These calculated values have been blurred a little, so none is exact

When the yttrium-scandium pair (Y$_{Hf}$–Sc$_{Hf}$) in monoclinic HfO$_2$ (P2$_1$/c, #14) is calculated with approximate HSE06 hybrid DFT, the binding energy (positive if they attract) (Sc_Hf(-1) + Y_Hf(-1) → Sc_Hf–Y_Hf(-2)) is 0.25 eV. When Pt migration by the interstitial mechanism in SiC (F-43m) (3C, charge +2) is calculated with approximate r2SCAN meta-GGA, the migration barrier (in all three dimensions) is 2.44 eV. When substitutional nitrogen on the oxygen site (N$_{O}$) in corundum (Al$_2$O$_3$) is calculated with approximate HSE06 hybrid DFT, the transition level above valence band (+2/+1) is 1.81 eV. We ran approximate HSE06 hybrid DFT on the lithium-calcium pair (Li$_{Al}$–Ca$_{Al}$) in wurtzite AlN (P6$_3$mc, #186) and found that its binding energy (positive if they attract) (Ca_Al(-1) + Li_Al(-1) → Ca_Al–Li_Al(-2)) is 0.09 eV. We ran approximate HSE06 hybrid DFT on Si on Zr's site next to Ti on Zr's site in monoclinic ZrO2 (P21/c) (remark: the host may rearrange around Si_Zr–Ti_Zr(+2); the host may rearrange around Si_Zr–Ti_Zr(+3)) and found that its transition level above valence band (+3/+2) is 0.02 eV. We ran approximate HSE06 hybrid DFT on the indium-cadmium pair (In$_{Ga}$–Cd$_{Ga}$) in hexagonal GaN and found that its binding energy (positive if they attract) (Fermi level at the valence band's top) is 0.01 eV. We ran approximate HSE06 hybrid DFT on the molybdenum-fluorine pair (Mo$_{In}$–F$_{O}$) in cubic In$_2$O$_3$ and found that its binding energy (positive if they attract) (Fermi level at the host's own trapped hole's level) is -1.31 eV.